Estimated by a model fitted to DFT

Formula & Functional & Remark & Result \\
\hline
BeSe(110) on top of AlGaN2(100) [wurtzite (11-20)] & surrogate r2SCAN+rVV10 & - & work of separation per unit area 0.75 J/m2 \\
P63/mcm Y5Ge3(0001) on Im-3m V(110) & surrogate r2SCAN+rVV10 & - & work of separation per unit area 2.96 J/m2 \\
Mg(0001) on top of TbAs(100) & surrogate r2SCAN+rVV10 & - & work of separation per unit area 1.1 J/m2 \\
P-6m2 NbN(10-10) on Aem2 Ta3S2(010) & surrogate r2SCAN+rVV10 & - & work of separation per unit area 0.39 J/m2 \\
Pnma Ni2Si(101) on P63/mmc Ru(10-10) & surrogate r2SCAN+rVV10 & - & work of separation per unit area 4.89 J/m2 \\
Hf(0001)/SrHfO3(001) stack & surrogate r2SCAN+rVV10 & this method failed a lab check: a work of adhesion's change between two substrates & interface separation energy 2.18 J/m2 \\
YAlO3(110) on top of InF3(0001) & surrogate r2SCAN+rVV10 & - & work of separation per unit area 1.45 J/m2 \\
CoSi2(110) on top of Ti2O(01-11) & surrogate r2SCAN+rVV10 & - & work of separation per unit area 3.46 J/m2 \\